Estimates, from a fitted model

Table. ML-estimated band gap [eV].
PbTbSbS4 [Pnma, No. 62] | 1.4
MnAg2Sn0.2Ge0.8S4 | 2.2
Sc2B(NO4)3 | 4.7
BrISn | 2.9
La0.94Ce0.06GeTe3 | 0.76
La2Te0.09Se2.91 | 1.8
SrTaO2P | 1.3
Cr4KO14Pr | 1.9
Eu0.2Ba0.8O | 2.3
GeTe2Ag2Se | 0.48
Li2Sm2S5 [Cmcm, No. 63] | 2.2
Cs4SiS4 | 3.6
CaNd2O4 | 5.0
Cs2In3AgS6 | 2.4
Zr0.25Hf0.75Tl2PbS4 | 1.5
RbMo2Cl7 | 2.5